Predictions of a model fitted to DFT for real and hypothetical materials (not simulated directly)

[ML-r2SCAN meta-GGA] MgSi3B12 (Pnma, No. 62): electron effective mass = 0.61 m0
[ML-r2SCAN+rVV10] K6AgCl5 (C2/m, No. 12): electron effective mass = 1.55 m0
[ML-r2SCAN meta-GGA] Sr3PdN4O15 (Fdd2, No. 43): electron effective mass = 15.0 m0
[ML-r2SCAN+U] NaSr2UO5 (Immm, No. 71): electron effective mass = 1.87 m0
[ML-r2SCAN meta-GGA] LuMg6ZrMoO11 (Fm-3m, No. 225): electron effective mass = 0.79 m0
[ML-r2SCAN meta-GGA] Rb2Ba(GeO3)2 (I4/mmm, No. 139): electron effective mass = 0.42 m0
[ML-r2SCAN meta-GGA] UMo3O12 (P2): electron effective mass = 16.9 m0
[ML-r2SCAN+U] K2RbCo3Cl9 (P42/n, No. 86): electron effective mass = 35 m0
[ML-r2SCAN meta-GGA] Cs3In5Ga4 (I-4m2, No. 119): electron effective mass = 0.238 m0
[ML-r2SCAN+rVV10] C4H14I2N2 (P21/c, No. 14): electron effective mass = 1.22 m0
[ML-r2SCAN+rVV10] BaY2SnSe6 (P-62m): electron effective mass = 0.30 m0
[ML-r2SCAN+rVV10, without spin-orbit coupling, over all directions] Ge3W4Se11 (P-3): electron effective mass = 0.57 m0